Estimates, from a fitted model

For each compound: ML-estimated bulk modulus B [GPa]; ML-estimated enthalpy of formation [eV/atom]; ML-estimated fusion temperature [K]; ML-estimated average volume per atom [Å³]
Si0.8Rh0.2O1.972H0.016, 51 -2.68 1300 13.4
Cr6CuTe2 (chromium copper telluride), 84 -0.06 1400 15.7
Nd2ZnGa2SnS9, 55 -1.37 1300 22
In6IrSe11 (indium iridium selenide), 36.9 -0.58 1200 27
HRb3Se, 15.7 -0.87 820 33
Pnma K2MnH2Cl5O, 16.6 -1.61 560 21
Mn8P (manganese phosphide), 124 -0.23 1500 12.2
Ca3Cl3DyH6O6, 54 -2.29 1000 12.8
Nb2PbN (niobium lead nitride) (P6_3/mmc), 165 -0.60 1800 15.8
Au0.9Co0.1, 164 0.06 1200 16.4
LaZn7O12 (lanthanum zinc oxide), 143 -1.62 1500 11.6
C2/m HoN2O3, 66 -1.44 1000 12.6
Co2Pt intermetallic, 221 -0.10 1800 12.6
Ca3O9SiVY, 102 -3.32 1700 13.4
IrO4P, 107 -1.67 1300 11.6
TaNi5 intermetallic, 219 -0.25 1700 11.8